Pd2K4OCl10 [I4/mmm, no. 139], (101) slab, from the bulk band edges / ML-HSE06 hybrid DFT / IP 7.38 eV
Y4RhS3 [Cmmm] / ML-HSE06 hybrid DFT / predicted band gap 0.00 eV